This document contains no calculations or measurements, only machine-learned estimates of what each named method would give. Some random noise has been added.

We consider the Mn interstitial with the Fe-on-Si substitution as its nearest neighbour in SiGe, for which the ML-estimated HSE06 binding energy (neutral pair relative to its separate neutral parts, positive if bound) is 2.5 eV.
In ML-estimated HSE06, the neutral binding energy (referenced to the two isolated neutral defects, positive if pairing is favoured) associated with a pair of adjacent defects in silicon comprising substitutional H on the Si site and a single Cl interstitial is 3.3 eV.
The ML-estimated HSE06 functional places the pairing energy (isolated neutral defects minus neutral pair, positive if bound) for SiGe (F-43m) containing Pt substituting for Ge and Sr at a site normally held by Si as nearest neighbours at 1.5 eV.
Within ML-estimated HSE06, the pair dissociation energy (energy needed to split the neutral pair into isolated neutral defects) for the Ba_Si substitutional defect adjacent to one W atom in an interstitial position in silicon comes to 2.9 eV.
What does ML-estimated HSE06 give for the pair binding energy (energy of the isolated neutral defects minus that of the neutral pair) of the nearest-neighbour pair of an interstitial Ti atom and substitutional Ag on the Si site in Si (Fd-3m)? about 1.9 eV.
ML-estimated HSE06 total cluster binding energy for the vacancy-centred Si2P2V cluster in Ge (remark: all defects neutral): about 2.6 eV.
With ML-estimated HSE06, the attachment energy (one extra neutral interstitial joining a neutral cluster, positive if bound) for a single AlV defect in silicon with an extra Pd atom between lattice sites attached is about 3.40 eV.
For the neutral-interstitial binding energy for the defect in silicon made by adding the Au_i defect to a dopant-vacancy complex of composition Sn4V, the ML-estimated HSE06 value is 2.6 eV.
The ML-estimated HSE06 prediction for the capture energy (drop in energy on adding one neutral interstitial to the neutral cluster) of the Mo interstitial bound to the vacancy-dopant cluster Se3V in silicon is 1.7 eV.
For a vacancy with four P on neighbouring lattice sites in germanium after capturing a single Na interstitial (remark: all defects neutral), ML-estimated HSE06 gives the interstitial trapping energy as 2.54 eV.
In this work, the neutral complex binding energy for Fe at a site normally held by Si paired with the F_Ge substitutional defect at nearest-neighbour distance in SiGe, ordered as zinc blende (the real alloy is random) at the ML-estimated HSE06 level is about 2.15 eV.
